Estimated by a model fitted to DFT

Task: estimate the surrogate DFT-HSE06 result for Ge-site Mo complexed with O-site Se in alpha-quartz GeO2 [P3121].
Answer: binding energy (positive if they attract) (Mo_Ge(+1) + Se_O(0) → Mo_Ge–Se_O(+1)) 0.54 eV

Task: estimate the ML-predicted DFT-HSE06 result for a C interstitial complexed with a Na interstitial in alpha-Al2O3 [R-3c].
Answer: binding energy (positive if they attract) (C_i(-2) + Na_i(+1) → C_i–Na_i(-1)) 1.71 eV

Q: What does ML-DFT-HSE06 give for Ga-site Sr complexed with a H interstitial in GaSb?
A: The binding energy (positive if they attract) (Sr_Ga(-1) + H_i(+1) → Sr_Ga–H_i(0)) is 0.61 eV.

Task: estimate the ML-estimated DFT-HSE06 result for Ga on As's site next to Na on Ga's site in zinc-blende GaAs [F-43m].
Answer: binding energy (positive if they attract) (Ga_As(0) + Na_Ga(-1) → Ga_As–Na_Ga(-1)) 1.09 eV

Q: What does estimated DFT-HSE06 give for Si-site Sc complexed with Si-site Sn in α-quartz SiO2?
A: The binding energy (positive if they attract) (Sc_Si(0) + Sn_Si(0) → Sc_Si–Sn_Si(0)) is 0.2 eV.

Q: What does ML-predicted DFT-HSE06 give for Be on Al's site next to Ca on Al's site in rhombohedral LaAlO3 [R-3c] (remark: shallow levels aren't counted)?
A: The transition level above valence band (0/-1) is 1.11 eV.

Task: estimate the ML-DFT-HSE06 result for O-site P complexed with La-site Si in A-type La2O3.
Answer: binding energy (positive if they attract) (Fermi level at the conduction band's bottom) 1.08 eV

Q: What does ML-estimated DFT-HSE06 give for antisite O on the Zr sublattice complexed with Zr-site W in ZrSiO4 [I41/amd]?
A: The binding energy (positive if they attract) (between neutral defects) is 1.78 eV.

Task: estimate the ML-DFT-HSE06 result for vanadium (V, which isn't a vacancy) on Si's site next to vanadium (V, which isn't a vacancy) on Si's site in 4H-SiC [P63mc] (remark: shallow levels aren't counted).
Answer: transition level below conduction band (+2/+1) 2.69 eV

Task: estimate the ML-DFT-HSE06 result for Mo-site Li complexed with S-site Se in molybdenite (MoS2) [P63/mmc] (remark: shallow levels aren't counted).
Answer: transition level above valence band (-1/-2) 0.78 eV

Task: estimate the ML-predicted DFT-r2SCAN result for Ge-vacancy-assisted migration of Ge-site Ru in Ge (charge state 0).
Answer: migration barrier 1.42 eV

Task: estimate the ML-estimated DFT-HSE06 result for Ga on N's site next to S on N's site in beta-Si3N4 [P63/m] (remark: shallow levels aren't counted).
Answer: transition level above valence band (+2/+1) 1.32 eV

Q: What does ML-estimated DFT-HSE06 give for Ga-site Ca complexed with Ga-site Mo in monoclinic Ga2O3?
A: The binding energy (positive if they attract) (Ca_Ga(-1) + Mo_Ga(+2) → Ca_Ga–Mo_Ga(+1)) is 0.91 eV.

Q: What does ML-estimated DFT-HSE06 give for Zr-site Al complexed with a Cl interstitial in m-ZrO2?
A: The binding energy (positive if they attract) (Fermi level at the conduction band's bottom) is 0.57 eV.

Task: estimate the ML-estimated DFT-HSE06 result for Al-site Hf complexed with a Cr interstitial in AlN.
Answer: binding energy (positive if they attract) (Hf_Al(+1) + Cr_i(+3) → Hf_Al–Cr_i(+4)) -1.51 eV

Q: What does ML-predicted DFT-HSE06 give for O-site N complexed with a Li interstitial in antiferrodistortive SrTiO3 (remark: shallow levels aren't counted)?
A: The transition level above valence band (+5/+4) is 1.42 eV.